Surrogate-model predictions

## β-Si3N4, C_Si-S_N pair
ML-estimated HSE06 results
remark: shallow levels aren't counted
depth of the +1/0 level below the CBM: 2.65 eV

## polar orthorhombic HfO2 (space group Pca21), one Be atom in place of a host Hf atom and substitutional Ta on the Hf site on neighbouring sites
estimated HSE06 results
remark: shallow levels aren't counted
energy of the +2/+1 transition below the conduction band bottom: 5.34 eV

## α-quartz SiO2, extra H atom between lattice sites directly beside substitutional Li on the Si site
estimated HSE06 results
remark: shallow levels aren't counted
transition level below conduction band (-1/-2): 4.06 eV

## bixbyite Y2O3, Ti on the Y sublattice directly beside substitutional Ca on the Y site
estimated HSE06 results
remark: shallow levels aren't counted
transition level below conduction band (0/-1): 1.6 eV

## litharge-type SnO, C on O's site next to a vacancy of Sn
estimated HSE06 results
remark: shallow levels aren't counted
+3/+2 thermodynamic level below the CBM: 0.25 eV

## zircon-type HfSiO4, nearest-neighbour pair of P substituting for O and a single Al atom replacing Si
ML-estimated HSE06 results
remark: shallow levels aren't counted
-1/-2 thermodynamic level below the CBM: 3.55 eV

## C (space group Fd-3m), Cu_i-Na_i pair
surrogate HSE06 results
remark: shallow levels aren't counted
energy of the +2/+1 transition below the conduction band bottom: 3.34 eV

## quartz-type GeO2, Si replacing a Ge atom paired with a Cl interstitial
estimated HSE06 results
remark: shallow levels aren't counted
0/-1 level below the conduction band minimum: 1.86 eV

## sinoite (Si2N2O), complex of P at a site normally held by Si and Mn occupying one Si site at nearest-neighbour separation
estimated HSE06 results
remark: shallow levels aren't counted
E_C − ε(+1/0): 4.85 eV

## anatase TiO2, Y on Ti's site next to interstitial Ni
ML-predicted HSE06 results
remark: shallow levels aren't counted
ε(+1/0) measured down from the conduction band edge: 1.17 eV

## silicon, complex of a single Cu interstitial and a single Cl interstitial at nearest-neighbour separation
surrogate HSE06 results
remark: shallow levels aren't counted
depth of the +2/+1 level below the CBM: 0.67 eV

## 2H-MoS2 (space group P63/mmc), single C interstitial adjacent to a single Cl atom replacing S
estimated HSE06 results
remark: shallow levels aren't counted
depth of the +1/0 level below the CBM: 0.77 eV